Neural-network predictions for real and hypothetical materials (not simulated directly)

According to ML-r2SCAN, the (010) face of DySmB$_2$O$_6$ in No. 31 (remark: 4f levels left out) has an ionization potential of 6.72 eV.